Machine-learning estimates, not calculations

[ML-r2SCAN+rVV10] monoclinic MnPS3(001) with a cubic ThN(100) overlayer (remark: this method failed a lab check: work of separation): work of separation = 1.41 J/m²
[ML-r2SCAN+rVV10] rhombohedral La4Ti3O12(10-14) with a cubic LaZn(110) overlayer (remark: this method failed a lab check: work of separation): work of separation = 1.81 J/m²
[ML-r2SCAN+rVV10] tetragonal Zr2Ni(101) with a B2 TiTc(110) overlayer: work of separation = 4.34 J/m²
[ML-r2SCAN+rVV10] rhombohedral MgTiO3(0001) with a hexagonal La(0001) overlayer (remark: this method failed a lab check: work of separation): work of separation = 1.68 J/m²